To the reader: each result here is what a machine-learned model estimates the named functional would give, not a calculation or measurement. Some random noise has been added.

The value we adopt for the ML-HSE06 hybrid DFT E_b (neutral defects, positive if bound) of a F–Na defect pair (F_i–Na_i) in sinoite (Si2N2O) is 4.21 eV.
Q: What is the ML-HSE06 hybrid DFT E_bind (neutral defects, energy released on pairing) for the vacancy–fluorine complex (V(O)–F(i)) in sinoite (Si2N2O)? A: 5.42 eV.
Using ML-HSE06 hybrid DFT, we find that the E_bind (isolated defects minus complex) for neutral defects for the gold-bromine pair (Au_i–Br_O) in m-HfO2 is 3.04 eV.
The ML-HSE06 hybrid DFT functional places the binding energy (positive if they attract) (between neutral defects) for Ge on Hf's site next to La on Hf's site in HfSiO4 (I41/amd) at 1.0 eV.
The Eb (neutral defects, positive if bound) that ML-HSE06 hybrid DFT assigns to the Sr–H complex (Sr_Al–H_O) in alpha-aluminum(III) oxide (R-3c) is 2.11 eV.
What does ML-HSE06 hybrid DFT give for the binding energy of the complex (neutral defects, > 0 is attractive) of the P–Ba complex (PO–BaGe) in α-quartz germanium oxide (No. 152)? 2.1 eV.
Note on a Ru–F defect pair (Ru_i–F_As) in CuAu-type InGaAs2 (an ordered alloy): E_bind for neutral pair from neutral constituents (> 0 is attractive) with ML-HSE06 hybrid DFT is 1.36 eV.
Applied to the 1NN complex of one Cr atom adsorbed on the sheet with substitutional F on the Se site in ML MoSe₂, ML-HSE06 hybrid DFT gives the pair stabilization energy (energy saved by combining two neutral defects into a neutral complex) as 1.7 eV.
